Machine-learning estimates for real and hypothetical materials (not first-principles results).

At the ML-HSE06 level, N on O's site in KErO2 (R-3m) (remark: further charges may be stable; 4f levels left out) shows a (0/-) thermodynamic transition level above the valence band edge of 2.5 eV.
At the ML-r2SCAN with HSE06 band edges level, the Ti vacancy in Na2TiP2 (Ibam, no. 72) (remark: further charges may be stable) shows a (0/-) thermodynamic transition level above the valence band edge of 0.9 eV.